Machine-learning estimates, not calculations

Crystal	Symmetry	Case	Theory	Remark	Result
α-Al2O3	-	Na-Mn pair (Na_i–Mn_i)	estimated hybrid DFT (HSE06)	-	pairing energy (Mn_i^+ + Na_i^+ -> (Mn_i–Na_i)^2+, energy released on pairing) -0.12 eV
4H-SiC	-	Pt-N pair (PtSi–NC)	ML-predicted hybrid DFT (HSE06)	-	pairing energy (EF = Ev + Eg/2, energy released on pairing) 1.23 eV
beta-Ga2O3	C2/m, #12	Ta-Li pair (TaGa–LiGa)	estimated hybrid DFT (HSE06)	-	pairing energy (Li_Ga^- + Ta_Ga^2+ -> (Li_Ga–Ta_Ga)^+, energy released on pairing) 1.33 eV
bixbyite In2O3	Ia-3	Cl on O's site next to Na on In's site	ML-predicted hybrid DFT (HSE06)	-	pairing energy (Cl_O^+ + Na_In^+ -> (Cl_O–Na_In)^2+, energy released on pairing) 0.63 eV
baddeleyite-type HfO2	-	vacancy-Na pair (VO–NaHf)	ML-estimated hybrid DFT (HSE06)	-	pairing energy (Na_Hf^0 + v_O^2+ -> (Na_Hf–v_O)^2+, energy released on pairing) 1.06 eV
Sc2O3	Ia-3	Y migration by the vacancy mechanism, bixbyite, on Sc's site, paired with a vacancy of Sc, charge -3	estimated hybrid DFT (HSE06)	-	migration barrier 2.66 eV
alpha-quartz SiO2	-	Sr-Ge pair (SrSi–GeSi)	ML-hybrid DFT (HSE06)	-	pairing energy (Ge_Si^0 + Sr_Si^0 -> (Ge_Si–Sr_Si)^0, energy released on pairing) 0.48 eV
hexagonal La2O3	P-3m1	P on La's site next to interstitial Li	surrogate hybrid DFT (HSE06)	shallow levels aren't counted	(3-/4-) transition level above the valence band 5.12 eV
wurtzite GaN	-	W-Hf pair (WGa–HfGa)	surrogate hybrid DFT (HSE06)	-	pairing energy (n-type limit, EF = Ec, energy released on pairing) 0.41 eV
ordered Hf0.5Zr0.5O2	Pc, #7	N-Cu pair (N_i–Cu_Hf), an ordered alloy	ML-predicted hybrid DFT (HSE06)	shallow levels aren't counted	(0/-) acceptor level below the conduction band 3.06 eV
diamond cubic Si	Fd-3m, #227	vanadium in an interstitial position paired with substitutional Pt	estimated hybrid DFT (HSE06)	shallow levels aren't counted	(2+/+) double donor level above the valence band 0.04 eV
h-BN	-	O-Ge pair (ON–GeB)	ML-hybrid DFT (HSE06)	shallow levels aren't counted	(+/0) donor level above the valence band 1.44 eV
Cu2O	Pn-3m	Br on O's site next to a vacancy of O	ML-hybrid DFT (HSE06)	shallow levels aren't counted	(+/-) transition level above the valence band 1.19 eV
SnO2	P42/mnm	Te migration by the interstitial mechanism, rutile, charge +2	ML-hybrid DFT (HSE06)	-	migration barrier 1.08 eV
beta-Si3N4	-	Mn-Li pair (MnSi–LiSi)	estimated hybrid DFT (HSE06)	shallow levels aren't counted	(+/0) donor level above the valence band 0.32 eV
monoclinic ZrO2	P21/c	Ca on Zr's site next to Fe on Zr's site	ML-predicted hybrid DFT (HSE06)	shallow levels aren't counted	(-/2-) double acceptor level below the conduction band 3.5 eV